Estimates for ideal, clean interfaces

[ML-r2SCAN+rVV10] Fm-3m Cu(111) on P63/mmc PdTe(10-11): work of separation W_sep = 1.95 J/m2
[ML-r2SCAN+rVV10] I4/mmm Hf3Te2(001) on C2/m NbSb2(10-1): work of separation W_sep = 0.41 J/m2
[ML-r2SCAN+rVV10] In(110)/KAlF4(001) interface (remark: this method failed a lab check: work of separation): work of separation W_sep = 0.17 J/m2
[ML-r2SCAN+rVV10] MgAu(110)/ZrC(100) interface: work of separation W_sep = 1.62 J/m2